ML estimates (not simulated directly).

| formula | space group | theory | bulk elastic modulus [GPa] |
|---|---|---|---|
| Ge1 Se2 Sn2 Te1 | #62 | ML-r2SCAN+rVV10 | 25.0 |
| BaCaPt8Fe2 | P6/mmm | ML-r2SCAN | 157 |
| Al2 Rh3 Ti1 | #10 | ML-r2SCAN | 210 |
| Ba6 Ca1 Sr8 | #148 | ML-r2SCAN | 9.9 |